| crystal | functional | remark | result |
|---|---|---|---|
| interface of Si<sub>0.625</sub>Ge<sub>0.375</sub> with GaAs<sub>0.75</sub>P<sub>0.125</sub>Sb<sub>0.125</sub>, pseudomorphic on In<sub>0.25</sub>Ga<sub>0.75</sub>As(110) | ML-HSE06 + SOC | this method failed a lab check | conduction-band edge of GaAs<sub>0.75</sub>P<sub>0.125</sub>Sb<sub>0.125</sub> above that of Si<sub>0.625</sub>Ge<sub>0.375</sub> 0.19 eV |
| interface of Hg<sub>0.3125</sub>Cd<sub>0.6875</sub>S with Zn<sub>0.3125</sub>Cd<sub>0.6875</sub>S, pseudomorphic on InP(001) | ML-HSE06 + SOC | this method failed a lab check | conduction-band edge of Zn<sub>0.3125</sub>Cd<sub>0.6875</sub>S above that of Hg<sub>0.3125</sub>Cd<sub>0.6875</sub>S 0.63 eV |
| interface of GaAs with In<sub>0.6875</sub>Al<sub>0.3125</sub>P, pseudomorphic on GaAs<sub>0.5</sub>P<sub>0.5</sub>(001) | ML-HSE06 + SOC | this method failed a lab check | conduction-band edge of In<sub>0.6875</sub>Al<sub>0.3125</sub>P above that of GaAs 0.03 eV |
| In0.875Ga0.125As/In0.1875Al0.6875Ga0.125As0.375Sb0.625 on GaSb(001) | ML-HSE06 + SOC | this method failed a lab check | conduction-band edge of In<sub>0.1875</sub>Al<sub>0.6875</sub>Ga<sub>0.125</sub>As<sub>0.375</sub>Sb<sub>0.625</sub> above that of In<sub>0.875</sub>Ga<sub>0.125</sub>As 1.21 eV |
| interface of In<sub>0.3125</sub>Ga<sub>0.6875</sub>P with GaAs<sub>0.6875</sub>P<sub>0.3125</sub>, pseudomorphic on GaP<sub>0.5</sub>Sb<sub>0.5</sub>(001) | ML-HSE06 + SOC | this method failed a lab check | conduction-band edge of GaAs<sub>0.6875</sub>P<sub>0.3125</sub> above that of In<sub>0.3125</sub>Ga<sub>0.6875</sub>P -0.13 eV |
| interface of In<sub>0.75</sub>Ga<sub>0.25</sub>As with In<sub>0.1875</sub>Al<sub>0.375</sub>Ga<sub>0.4375</sub>Sb, pseudomorphic on MgSe(001) | ML-HSE06 + SOC | this method failed a lab check | conduction-band edge of In<sub>0.1875</sub>Al<sub>0.375</sub>Ga<sub>0.4375</sub>Sb above that of In<sub>0.75</sub>Ga<sub>0.25</sub>As 1.03 eV |
| interface of InAs with Cd<sub>0.8125</sub>Mg<sub>0.1875</sub>S, pseudomorphic on GaAs(001) | ML-HSE06 + SOC | this method failed a lab check | conduction-band edge of Cd<sub>0.8125</sub>Mg<sub>0.1875</sub>S above that of InAs 0.31 eV |
| CdS0.875Se0.125/GaAs0.375Sb0.625 on InP(001) | ML-HSE06 + SOC | this method failed a lab check | conduction-band edge of GaAs<sub>0.375</sub>Sb<sub>0.625</sub> above that of CdS<sub>0.875</sub>Se<sub>0.125</sub> 0.49 eV |
| interface of In<sub>0.6875</sub>Ga<sub>0.3125</sub>As with In<sub>0.625</sub>Al<sub>0.25</sub>Ga<sub>0.125</sub>As<sub>0.6875</sub>Sb<sub>0.3125</sub>, pseudomorphic on AlSb(001) | ML-HSE06 + SOC | this method failed a lab check | conduction-band edge of In<sub>0.625</sub>Al<sub>0.25</sub>Ga<sub>0.125</sub>As<sub>0.6875</sub>Sb<sub>0.3125</sub> above that of In<sub>0.6875</sub>Ga<sub>0.3125</sub>As 0.43 eV |
| In0.5625Ga0.4375As0.0625Sb0.9375/In0.375Al0.625Sb on In0.125Al0.875Sb(001) | ML-HSE06 + SOC | this method failed a lab check | conduction-band edge of In<sub>0.375</sub>Al<sub>0.625</sub>Sb above that of In<sub>0.5625</sub>Ga<sub>0.4375</sub>As<sub>0.0625</sub>Sb<sub>0.9375</sub> 0.81 eV |
| interface of CdSe with Hg<sub>0.25</sub>Cd<sub>0.3125</sub>Mg<sub>0.4375</sub>Se, pseudomorphic on Zn<sub>0.125</sub>Cd<sub>0.875</sub>Se(001) | ML-HSE06 + SOC | this method failed a lab check | conduction-band edge of Hg<sub>0.25</sub>Cd<sub>0.3125</sub>Mg<sub>0.4375</sub>Se above that of CdSe 0.15 eV |
| interface of In<sub>0.1875</sub>Ga<sub>0.8125</sub>As<sub>0.4375</sub>P<sub>0.5625</sub> with GaAs, pseudomorphic on GaAs(001) | ML-HSE06 + SOC | this method failed a lab check | conduction-band edge of GaAs above that of In<sub>0.1875</sub>Ga<sub>0.8125</sub>As<sub>0.4375</sub>P<sub>0.5625</sub> -0.13 eV |
| Mg0.375Cd0.0625Zn0.5625O/Cd0.1875Zn0.8125O on ZnO(10−10) | ML-HSE06 + SOC | this method failed a lab check | conduction-band edge of Cd<sub>0.1875</sub>Zn<sub>0.8125</sub>O above that of Mg<sub>0.375</sub>Cd<sub>0.0625</sub>Zn<sub>0.5625</sub>O -0.72 eV |
| Al0.3125Ga0.6875As/Si on Ge(001) | ML-HSE06 + SOC | this method failed a lab check | conduction-band edge of Si above that of Al<sub>0.3125</sub>Ga<sub>0.6875</sub>As -0.86 eV |
| interface of MgSe<sub>0.4375</sub>Te<sub>0.5625</sub> with Al<sub>0.6875</sub>Ga<sub>0.3125</sub>As, pseudomorphic on GaAs(110) | ML-HSE06 + SOC | this method failed a lab check | conduction-band edge of Al<sub>0.6875</sub>Ga<sub>0.3125</sub>As above that of MgSe<sub>0.4375</sub>Te<sub>0.5625</sub> 0.24 eV |
| InAs/GaAs0.125Sb0.875 on Al0.875Ga0.125P0.6875Sb0.3125(110) | ML-HSE06 + SOC | this method failed a lab check | conduction-band edge of GaAs<sub>0.125</sub>Sb<sub>0.875</sub> above that of InAs 0.62 eV |
| GaAs0.75P0.25/In0.5Al0.3125Ga0.1875As0.125P0.875 on GaAs(001) | ML-HSE06 + SOC | this method failed a lab check | conduction-band edge of In<sub>0.5</sub>Al<sub>0.3125</sub>Ga<sub>0.1875</sub>As<sub>0.125</sub>P<sub>0.875</sub> above that of GaAs<sub>0.75</sub>P<sub>0.25</sub> 0.14 eV |
| GaAs0.6875Sb0.3125/In0.3125Ga0.6875P on GaAs(110) | ML-HSE06 + SOC | this method failed a lab check | conduction-band edge of In<sub>0.3125</sub>Ga<sub>0.6875</sub>P above that of GaAs<sub>0.6875</sub>Sb<sub>0.3125</sub> 0.15 eV |
| AlAs/GaP on GaAs(110) | ML-HSE06 + SOC | this method failed a lab check | conduction-band edge of GaP above that of AlAs 0.03 eV |
| interface of Si<sub>0.5</sub>Ge<sub>0.5</sub> with Si<sub>0.125</sub>Ge<sub>0.875</sub>, pseudomorphic on AlAs<sub>0.8125</sub>P<sub>0.1875</sub>(001) | ML-HSE06 + SOC | this method failed a lab check | conduction-band edge of Si<sub>0.125</sub>Ge<sub>0.875</sub> above that of Si<sub>0.5</sub>Ge<sub>0.5</sub> 0.28 eV |
| interface of Si<sub>0.75</sub>Ge<sub>0.25</sub> with Si<sub>0.9375</sub>Ge<sub>0.0625</sub>, pseudomorphic on Si<sub>0.625</sub>Ge<sub>0.375</sub>(001) | ML-HSE06 + SOC | this method failed a lab check | conduction-band edge of Si<sub>0.9375</sub>Ge<sub>0.0625</sub> above that of Si<sub>0.75</sub>Ge<sub>0.25</sub> -0.16 eV |
| ZnSe0.875Te0.125/In0.25Ga0.75As on Al0.125Ga0.875P(001) | ML-HSE06 + SOC | this method failed a lab check | conduction-band edge of In<sub>0.25</sub>Ga<sub>0.75</sub>As above that of ZnSe<sub>0.875</sub>Te<sub>0.125</sub> -0.28 eV |
| interface of In<sub>0.3125</sub>Al<sub>0.6875</sub>N with Al<sub>0.375</sub>Ga<sub>0.625</sub>N, pseudomorphic on GaN(10−10) | ML-HSE06 + SOC | this method failed a lab check | conduction-band edge of Al<sub>0.375</sub>Ga<sub>0.625</sub>N above that of In<sub>0.3125</sub>Al<sub>0.6875</sub>N 0.56 eV |
| interface of Hg<sub>0.125</sub>Zn<sub>0.875</sub>Se<sub>0.625</sub>Te<sub>0.375</sub> with MgS, pseudomorphic on InP(110) | ML-HSE06 + SOC | this method failed a lab check | conduction-band edge of MgS above that of Hg<sub>0.125</sub>Zn<sub>0.875</sub>Se<sub>0.625</sub>Te<sub>0.375</sub> 0.69 eV |
| interface of GaAs<sub>0.875</sub>Sb<sub>0.125</sub> with Al<sub>0.5625</sub>Ga<sub>0.4375</sub>As<sub>0.6875</sub>P<sub>0.3125</sub>, pseudomorphic on GaAs(001) | ML-HSE06 + SOC | this method failed a lab check | conduction-band edge of Al<sub>0.5625</sub>Ga<sub>0.4375</sub>As<sub>0.6875</sub>P<sub>0.3125</sub> above that of GaAs<sub>0.875</sub>Sb<sub>0.125</sub> 0.21 eV |
| interface of Si<sub>0.6875</sub>Ge<sub>0.3125</sub> with Si<sub>0.875</sub>Ge<sub>0.125</sub>, pseudomorphic on Si<sub>0.25</sub>Ge<sub>0.75</sub>(001) | ML-HSE06 + SOC | this method failed a lab check | conduction-band edge of Si<sub>0.875</sub>Ge<sub>0.125</sub> above that of Si<sub>0.6875</sub>Ge<sub>0.3125</sub> -0.16 eV |
| interface of Si<sub>0.53125</sub>Ge<sub>0.46875</sub> with Ge, pseudomorphic on Si<sub>0.40625</sub>Ge<sub>0.59375</sub>(001) | ML-HSE06 + SOC | this method failed a lab check | conduction-band edge of Ge above that of Si<sub>0.53125</sub>Ge<sub>0.46875</sub> 0.30 eV |
| interface of In<sub>0.25</sub>Al<sub>0.75</sub>As with In<sub>0.6875</sub>Al<sub>0.3125</sub>P, pseudomorphic on InP(001) | ML-HSE06 + SOC | this method failed a lab check | conduction-band edge of In<sub>0.6875</sub>Al<sub>0.3125</sub>P above that of In<sub>0.25</sub>Al<sub>0.75</sub>As -0.10 eV |
| interface of Al<sub>0.875</sub>Ga<sub>0.125</sub>As<sub>0.5</sub>Sb<sub>0.5</sub> with Al<sub>0.1875</sub>Ga<sub>0.8125</sub>As<sub>0.875</sub>P<sub>0.125</sub>, pseudomorphic on InP(110) | ML-HSE06 + SOC | this method failed a lab check | conduction-band edge of Al<sub>0.1875</sub>Ga<sub>0.8125</sub>As<sub>0.875</sub>P<sub>0.125</sub> above that of Al<sub>0.875</sub>Ga<sub>0.125</sub>As<sub>0.5</sub>Sb<sub>0.5</sub> -0.63 eV |
| interface of In<sub>0.3125</sub>Ga<sub>0.6875</sub>As<sub>0.5625</sub>P<sub>0.4375</sub> with Si<sub>0.28125</sub>Ge<sub>0.71875</sub>, pseudomorphic on Ge<sub>0.9</sub>Sn<sub>0.1</sub>(001) | ML-HSE06 + SOC | this method failed a lab check | conduction-band edge of Si<sub>0.28125</sub>Ge<sub>0.71875</sub> above that of In<sub>0.3125</sub>Ga<sub>0.6875</sub>As<sub>0.5625</sub>P<sub>0.4375</sub> -0.09 eV |
| interface of In<sub>0.75</sub>Al<sub>0.25</sub>As with GaAs<sub>0.1875</sub>Sb<sub>0.8125</sub>, pseudomorphic on GaSb(110) | ML-HSE06 + SOC | this method failed a lab check | conduction-band edge of GaAs<sub>0.1875</sub>Sb<sub>0.8125</sub> above that of In<sub>0.75</sub>Al<sub>0.25</sub>As 0.40 eV |
| interface of InAs with In<sub>0.5625</sub>Al<sub>0.4375</sub>P, pseudomorphic on InP(001) | ML-HSE06 + SOC | this method failed a lab check | conduction-band edge of In<sub>0.5625</sub>Al<sub>0.4375</sub>P above that of InAs 0.87 eV |